Surrogate-model predictions

Within ML-HSE06, one O atom in place of a host N atom directly beside the Cr_i defect in 2H-AlN (remark: shallow levels aren't counted) is found to have a 0/-1 charge-state transition energy above the VBM of 4.98 eV.
Fe on Mg's site next to Li on Mg's site in MgO in Fm-3m was studied in ML-predicted HSE06 (remark: shallow levels aren't counted), where its transition level above valence band (0/-1) equals 3.88 eV.
Within ML-HSE06, the nearest-neighbour pair of a single N atom replacing As and one Cl atom in place of a host As atom in zinc-blende GaAs (remark: shallow levels aren't counted) is found to have a (+2/+1) level measured from the valence band maximum of 0.88 eV.
The Ca_Al-Hf_Al complex in theta-Al2O3 in C2/m was studied in estimated HSE06 (remark: shallow levels aren't counted), where its location of ε(+1/0) above the valence band edge equals 0.49 eV.
The Re_Al-C_i complex in cubic AlAs was studied in ML-predicted HSE06 (remark: shallow levels aren't counted), where its -1/-2 charge-state transition energy above the VBM equals 1.85 eV.
Within ML-estimated HSE06, niobium substituting for gallium next to a gallium atom at an interstitial site in β-Ga2O3 (remark: shallow levels aren't counted) is found to have a +5/+3 charge-state transition energy above the VBM of 2.02 eV.
Within ML-HSE06, Sn occupying one Si site paired with a single Au atom replacing Si at nearest-neighbour distance in silicon (remark: shallow levels aren't counted) is found to have a (0/-1) level measured from the valence band maximum of 0.67 eV.
Within estimated HSE06, Mg on Sn's site next to Mo on Sn's site in rutile SnO2 (remark: shallow levels aren't counted) is found to have a (+1/0) level measured from the valence band maximum of 0.46 eV.
Within surrogate HSE06, Li on Hf's site next to Y on Hf's site in m-HfO2 (remark: shallow levels aren't counted) is found to have a -2/-4 thermodynamic level (from VBM) of 2.13 eV.
Ta replacing a Zr atom paired with Ti substituting for Zr in monoclinic ZrO2 in P21/c was studied in estimated HSE06 (remark: shallow levels aren't counted), where its +2/+1 level, VBM-referenced equals 0.21 eV.
The Cl_O-P_Zn complex in wurtzite ZnO in P63mc was studied in estimated HSE06 (remark: shallow levels aren't counted), where its transition level above valence band (+4/+2) equals 1.16 eV.
Ga on Si's site next to In on Si's site in 4H-SiC was studied in ML-predicted HSE06 (remark: shallow levels aren't counted), where its 0/-1 level, VBM-referenced equals 0.37 eV.